- melt-quenched amorphous Sn₀.₇₃Zr₀.₁₂Ga₀.₀₈Al₀.₀₇O₁.₉₃: ML-r2SCAN with HSE06's shift (remark: a learned potential made the glass; this method failed a lab check) estimated optical gap E_opt from Tauc extrapolation 2.79 eV
- cubic CdSe (110)/SrO (100), fit 2: ML-r2SCAN+rVV10 (remark: this method failed a lab check) work of separation (WoS) 0.47 J/m²
- Ca₂MnF₆ [P4₂/mnm]: ML-r2SCAN+U and HSE06 high-frequency dielectric constant 2.02
- SrMg2F6 [P42/mnm]: ML-GW (G0W0 from r2SCAN) estimated band gap 11.15 eV
- MgGeAs₂ (001)/MgGeN₂ (120) heterointerface: ML-r2SCAN+rVV10 with HSE06 band edges valence band offset E_v(film) − E_v(substrate) 1.81 eV
- PbZr0.25Ti0.75O3/CaHfO3 on Ba0.5Ca0.5TiO3(001): an ML model of a dielectric-dependent hybrid+SOC (remark: this method failed a lab check) valence band offset E_v(first layer) − E_v(second layer) 1.42 eV
- KErS₂ (0001)/Sb₂Te₂Se (0001) heterointerface: ML-r2SCAN+rVV10 with HSE06 band edges (remark: 4f levels left out) valence band offset E_v(film) − E_v(substrate) 0.31 eV
- SrPt₅Si₁₂ [C2/m], Pt/Sr site exchange, charge: 0: ML-DFT-r2SCAN site-exchange energy for two neighboring atoms 4.71 eV
- HfCrSi [P6̄2m], neutral point defect V(Si), Si-rich chemical potentials: ML-DFT-r2SCAN formation energy E_f 3.34 eV
- Ba₃InAs₃ [Cmce]: ML-r2SCAN+rVV10 isotopically pure average lattice thermal conductivity at 300 K (r2SCAN, BTE) 1.00 W/mK
- melt-quenched amorphous Se₀.₅₂S₀.₄₂Ge₀.₀₆: ML-r2SCAN+rVV10 (remark: a learned potential made the glass) mass density 3.30 g/cc
- Al₃₂SbN₃₁(210) [P4̄3m]: ML-DFT-r2SCAN ionisation energy 4.46 eV
- Ti₃VAs₅ [Cm]: ML-DFT-PBEsol estimated band gap 0.00 eV
- Ba2La2Sn3 [R-3m]: ML-DFT-r2SCAN heat of formation -0.76 eV per atom
- junction between In₀.₂₅Ga₀.₇₅As₀.₇₅Sb₀.₂₅ and AlP on a (001) Zn₀.₃₇₅Cd₀.₆₂₅Se substrate: ML-HSE06+SOC (remark: this method failed a lab check) conduction band offset E_c(second layer) − E_c(first layer) 0.07 eV
- C₈H₁₁Cl₂CuGe₂ [P1̄]: ML-r2SCAN+rVV10 conduction-band effective mass 1.93 m0
- Ga₂AsSb (110) contacted by V₃Ir: ML-r2SCAN with HSE06 band edges (remark: this method failed a lab check) n-type Schottky barrier height 0.13 eV
- SrSnO₃ [Pnma], point defect V(Sn), at the allowed chemical potentials that minimize its formation energy: ML-r2SCAN with HSE06 band edges (remark: further charges may be stable) defect formation energy at mid-gap 6.46 eV
- C₂₂H₃₂CdN₁₂O₁₀ [P1̄]: ML-DFT-HSE06 estimated band gap 4.22 eV
- Bi₂Se₂S [R3m]: ML-r2SCAN+rVV10 conduction-band effective mass 0.223 m0
- Rh host with Pd solute at T = 500 K: ML-DFT-r2SCAN grain boundary segregation free energy -0.24 eV
- ferroelectric orthorhombic HfO₂ (110)/HfO₂ (001) (Pbca) heterointerface, fit 2: ML-r2SCAN+rVV10 with HSE06 band edges valence band offset E_v(film) − E_v(substrate) 0.32 eV
- TiGeO₃ [Cc]: ML-DFT-r2SCAN rigidity modulus 31.0 GPa
- Sr₂Ni₂US₅ [C2/m]: ML-r2SCAN and HSE06 static dielectric constant 15.5